* EuMoO3 (Pnma): ML-GW (G0W0 from r2SCAN) estimated band gap Eg 0.3 eV
* BiPO4 (P21/c): ML-DFT-HSE06 estimated band gap Eg 5.4 eV
* ZnMnGeO4 (Pnma): ML-DFT-HSE06 estimated band gap Eg 2.7 eV
* KTlHfCl6 (P-31c): ML-DFT-HSE06 estimated band gap Eg 4.8 eV
* Sr6Ti3BeGaAgO15 (P-1): ML-DFT-HSE06 estimated band gap Eg 3.2 eV
* BV3O9 (P2_1/m): ML-DFT-HSE06 estimated band gap Eg 3.3 eV
* BaSr(HPO4)2 (P2_1/c): ML-DFT-HSE06 estimated band gap Eg 7.3 eV
* CaUMnSO9 (P1): ML-DFT-HSE06 estimated band gap Eg 2.7 eV
* LiKF3 (I4/mcm): ML-DFT-HSE06 estimated band gap Eg 2.5 eV
* LiMgGaB2Au2O9 (Ama2): ML-DFT-HSE06 estimated band gap Eg 3.4 eV
* BaIn2Al4Se8 (P422): ML-DFT-HSE06 estimated band gap Eg 2.2 eV
* BaLa2Yb2O7 (P42/mnm): ML-G0W0 with spin-orbit coupling estimated band gap Eg 4.5 eV
* MnAgIBr3O12 (P-1): ML-DFT-HSE06 estimated band gap Eg 2.4 eV
* K3InCl6 (P21/c): ML-DFT-HSE06 estimated band gap Eg 5.3 eV
* Fr3Ta2AlMoF20 (P2): ML-DFT-HSE06 estimated band gap Eg 2.8 eV
* KNaLa2Br8 (P2/m): ML-DFT-HSE06 estimated band gap Eg 4.9 eV
* MnNiP2 (Pmc21): ML-DFT-HSE06 estimated band gap Eg 0.0 eV
* PbMgMnCl6 (P-31c): ML-DFT-HSE06 estimated band gap Eg 4.8 eV
* Li5Ga3Si4O12 (C2/m): ML-DFT-HSE06 estimated band gap Eg 3.1 eV
* Na3As (Cmcm): ML-HSE06+D3 estimated band gap Eg 0.7 eV
* Mg3YO3N (I-42m): ML-DFT-HSE06 estimated band gap Eg 3.2 eV
* LaTi7O16 (Cm): ML-DFT-HSE06 estimated band gap Eg 1.6 eV
* ZrNi2Sn5O13 (Cm): ML-DFT-HSE06 estimated band gap Eg 0.7 eV
* Cs5UTi3I13Cl2 (P-1): ML-DFT-HSE06 estimated band gap Eg 1.8 eV